# Approximate values from a learned model for known or invented materials

monoclinic Sr$_3$Ga$_2$As$_4$ in C2/c; ML-r2SCAN+rVV10 (remark: without LO-TO splitting); top zone-centre optical mode: 249 cm⁻¹
orthorhombic ScNi$_3$B$_2$ in Imma; ML-r²SCAN; E$_f$: -0.54 eV atom⁻¹
non-crystalline Te-Sb-S (31 at.% Sb and 10 at.% S, balance Te); ML-r2SCAN+rVV10 (remark: a learned potential made the glass); volumetric mass density: 5.64 g/cc
monoclinic Zr$_5$Se$_6$ in C2/m; ML-r²SCAN; compression modulus: 87 GPa
monoclinic Ba$_2$Te$_3$S$_{10}$ in C2/m; ML-r²SCAN; effective mass (holes): 1.07 m_0
monoclinic Cs$_2$Hf$_7$O$_{15}$ in C2/m; ML-r²SCAN; effective mass (holes): 7.9 m_0
monolayer MoSSe (Se side down) on Nb2CS2; ML-r2SCAN+rVV10 with HSE06 band edges (remark: this method failed a lab check); electron barrier height: 1.73 eV
monoclinic Ir$_2$PS$_6$ in C2/m; ML-r2SCAN+rVV10; E$_f$: -0.37 eV atom⁻¹